Estimates, from a fitted model

For each compound: ML-estimated bandgap [eV]; ML-estimated Debye temperature θ_D [K]; ML-estimated highest phonon frequency [cm⁻¹]
Ba2Er4HfSe10 1.6 221 236
TaCu3I0.8S3.2 2.6 230 414
Pb0.79Sn0.21Te 0.10 176 37.5
Cs2Sn3(BiO5)2 2.9 364 728
PbTe0.5Se0.3325S0.0175O0.15 0.39 164 130
RbBe0.75Zn0.25PO4 7.1 431 1203
Zn0.06Ni2.94O4 [Fd-3m] 1.3 505 626
CdTeWO6 3.8 280 910
RbAsS2 2.4 165 397
CaMnS6Ge2 2.5 279 441
Bi2O7Sn2 2.8 406 728
CaCu0.98Ni0.02Sb 0.9 300 220
Si0.4Pb0.6B3 1.3 524 1132
Sr1.76Nd0.24FeSbO6 2.3 484 749
ordered ZnGe0.5Si0.5As2 [I-4] 1.5 335 390
Cu1.85Zn0.462Cd0.198Be0.44SnS4.1 1.5 312 536
Hf0.97Rh0.03S2 1.9 232 331
Cd2GaAgO4 1.8 243 658
Zr0.6Ti0.4O2 3.6 595 795
YIr4In2Ge4 0.27 289 304
Ge0.16Sr0.84Se 2.5 246 190
Cs2Pb2(BrF)3 3.2 138 280
K3Ta3(YO6)2 4.3 409 855
Sn3Ta0.05N3.95 1.8 475 763
Sr0.05Ca0.95Zn2N2 [P-3m1] 1.9 534 510
Nd2TiMgO6 3.8 500 715
Li0.92Na0.08NiO2 0.51 477 659
Gd2.7Ho0.3Sc2Al3O12 [Ia-3d] 5.9 567 831
CsTbCdTe2.7S0.3 1.8 143 210
Sr9Fe2O12 2.5 411 506
CuAs(PS3)2 1.9 231 576
Cd0.9Be0.1As2 1.1 225 431